| crystal | method | remark | work of separation [J/m²] |
|---|---|---|---|
| Pd3S(001)/Cu(111) | ML-r2SCAN+rVV10 | this method failed a lab check | 2.72 |
| Ta4N5(100)/SiC(110) (F-43m) | ML-r2SCAN+rVV10 | this method failed a lab check | 2.88 |
| NaCl(100)/Cu2O(110) | ML-r2SCAN+rVV10 | this method failed a lab check | 0.73 |
| Fd-3m MgRh2O4(100) on P4/nmm AcOCl(001) | ML-r2SCAN+rVV10 | this method failed a lab check | 1.61 |
| Sn(101)/Bi2OS2(001) | ML-r2SCAN+rVV10 | this method failed a lab check | 0.48 |
| BaHI(001)/ThSe(100) | ML-r2SCAN+rVV10 | this method failed a lab check | 0.47 |
| TiAl(110)/Ge(100), coincidence cell 2 | ML-r2SCAN+rVV10 | this method failed a lab check | 2.30 |
| InI(010)/ZrSi2(001) | ML-r2SCAN+rVV10 | this method failed a lab check | 0.66 |
| AgAlO2(10-10)/NaYS2(0001) | ML-r2SCAN+rVV10 | this method failed a lab check | 0.41 |
| cubic CdS(110)/SmSF(001) | ML-r2SCAN+rVV10 | this method failed a lab check | 0.64 |
| BaO(100)/HfTe5(010) | ML-r2SCAN+rVV10 | this method failed a lab check | 0.32 |
| Hf2Ge(101)/ZrC(100), coincidence cell 2 | ML-r2SCAN+rVV10 | this method failed a lab check | 2.71 |
| Pm-3m RuAl(111) on I4/mcm TlInSe2(100) | ML-r2SCAN+rVV10 | this method failed a lab check | 2.04 |
| Ti3B4(001)/ferroelectric orthorhombic ZrO2(210) | ML-r2SCAN+rVV10 | this method failed a lab check | 2.04 |
| Im-3m Mo(111) on R-3 MnZrO3(0001) | ML-r2SCAN+rVV10 | this method failed a lab check | 1.81 |
| La2SiO5(010)/MoSi2(110), coincidence cell 4 | ML-r2SCAN+rVV10 | this method failed a lab check | 1.06 |
| Mo3Ge(100)/In2Si2O7(010) | ML-r2SCAN+rVV10 | this method failed a lab check | 2.59 |
| hexagonal La(0001)/TlInTe2(110) | ML-r2SCAN+rVV10 | this method failed a lab check | 1.51 |
| Al(111)/TaAs2(100), coincidence cell 4 | ML-r2SCAN+rVV10 | this method failed a lab check | 2.04 |
| PdTe2(0001)/K2Te(111) | ML-r2SCAN+rVV10 | this method failed a lab check | 0.29 |
| Pm-3m CoGa(110) on P6/mmm ZrB2(10-11) | ML-r2SCAN+rVV10 | this method failed a lab check | 3.39 |
| MnAl(001)/InGaSb2(100) [zincblende (110)] | ML-r2SCAN+rVV10 | this method failed a lab check | 1.91 |
| Sr2Ru3O10(10-1)/SiO2(001) (P4_12_12) | ML-r2SCAN+rVV10 | this method failed a lab check | 1.94 |
| Fm-3m Ir(111) on C2/m Ni3Sn4(100) | ML-r2SCAN+rVV10 | this method failed a lab check | 3.50 |
| rhombohedral LaAlO3(11-20)/SrAl4O7(001) | ML-r2SCAN+rVV10 | this method failed a lab check | 2.32 |
| Ta3AlC2(0001)/YGe3(010) | ML-r2SCAN+rVV10 | this method failed a lab check | 4.70 |
| SrV2O6(101)/K3AuO(110) | ML-r2SCAN+rVV10 | this method failed a lab check | 0.97 |
| Pnma BaCu2S2(001) on Fddd Ag2SeO4(011) | ML-r2SCAN+rVV10 | this method failed a lab check | 1.32 |
| Fd-3m Y2Ti2O7(100) on P42/mnm TiO2(110) | ML-r2SCAN+rVV10 | this method failed a lab check | 1.45 |
| HfC(100)/Sb2TeSe2(0001) | ML-r2SCAN+rVV10 | this method failed a lab check | 0.51 |
| Pnnm In4Se3(100) on P4mm PbTiO3(100) | ML-r2SCAN+rVV10 | this method failed a lab check | 0.67 |
| NaCl(100)/SnO2(110) | ML-r2SCAN+rVV10 | this method failed a lab check | 0.57 |